Within ML-r2SCAN+rVV10, Cr3Zn3Te2Se2O16 (P6_3/m) is found to have a shear modulus of 44.8 GPa.

RhCu2AlO2F4 (P-3m1) was studied in ML-DFT (r2SCAN), where its shear modulus equals 35.4 GPa.